A fitted model's guesses for real and hypothetical materials (not simulated directly):

With ML-HSE06+SOC, we obtain for the In$_{0.75}$Al$_{0.1875}$Ga$_{0.0625}$As/GaAsSb (Sb fraction 0.9375) heterojunction, coherently strained to (001)-oriented InP (remark: this method failed a lab check) a VBO (In$_{0.75}$Al$_{0.1875}$Ga$_{0.0625}$As relative to GaAs$_{0.0625}$Sb$_{0.9375}$) of -0.84 eV.
Calculations on amorphous 67.1SiO$_{2}$·16.8Y$_{2}$O$_{3}$·13.2SnO$_{2}$·3Ga$_{2}$O$_{3}$ with ML-r²SCAN with HSE06's shift (remark: a learned potential made the glass; this method failed a lab check) yield an estimated Tauc band gap of 5.13 eV.